Surrogate-model predictions

According to ML-HSE06, Ga on W's site next to Ta on W's site in 2H-WSe2 in P63/mmc has an association energy for (Ga_W–Ta_W) (q = -3) from Ga_W (q = -2) + Ta_W (q = -1) (> 0 is attractive) of -0.86 eV.
According to ML-HSE06, As on O's site next to Ti on Hf's site in monoclinic HfO2 in P21/c has an association energy for EF at the CBM (> 0 is attractive) of -0.13 eV.
At the ML-estimated HSE06 level, a pair made of an interstitial Co atom and an interstitial vanadium atom in h-BN in P6₃/mmc shows an association energy for (Coᵢ–vanadiumᵢ) (q = +4) from Coᵢ (q = +2) + vanadiumᵢ (q = +2) (> 0 is attractive) of -2.02 eV.
According to ML-HSE06, an Y_C-Cᵢ pair in 4H-SiC has an association energy for (Y_C–Cᵢ) (q = +1) from Y_C (q = 0) + Cᵢ (q = +1) (> 0 is attractive) of 2.42 eV.
According to ML-predicted HSE06, a Be_Si-Oᵢ pair in alpha-quartz SiO₂ has an association energy for (Be_Si–Oᵢ) (q = 0) from Be_Si (q = 0) + Oᵢ (q = 0) (> 0 is attractive) of 2.77 eV.
According to ML-estimated HSE06, an Al_Mg-Oᵢ pair in MgO has an association energy for (Al_Mg–Oᵢ) (q = +2) from Al_Mg (q = +1) + Oᵢ (q = +1) (> 0 is attractive) of -0.33 eV.
According to ML-predicted HSE06, a Mo_Ga-Fᵢ pair in monoclinic Ga₂O₃ has an association energy for (Mo_Ga–Fᵢ) (q = 0) from Mo_Ga (q = +1) + Fᵢ (q = -1) (> 0 is attractive) of 0.76 eV.
At the ML-HSE06 level, a F_N-Crᵢ pair in GaN shows an association energy for (F_N–Crᵢ) (q = +2) from F_N (q = +2) + Crᵢ (q = 0) (> 0 is attractive) of 0.64 eV.
At the ML-HSE06 level, a Be_Si-C_Si pair in beta-Si₃N₄ shows an association energy for neutral defects (> 0 is attractive) of 1.43 eV.
At the ML-HSE06 level, Ag on La's site next to F on O's site in hexagonal La2O3 in P-3m1 shows an association energy for (Ag_La–F_O) (q = 0) from Ag_La (q = -1) + F_O (q = +1) (> 0 is attractive) of 0.47 eV.
According to surrogate HSE06, a pair made of Ga-site Ge and an interstitial vanadium atom in GaAs has an association energy for neutral defects (> 0 is attractive) of 0.26 eV.
At the estimated HSE06 level, a B_Zr-Sb_Zr pair in baddeleyite (ZrO₂) shows an association energy for (B_Zr–Sb_Zr) (q = +1) from B_Zr (q = 0) + Sb_Zr (q = +1) (> 0 is attractive) of 0.38 eV.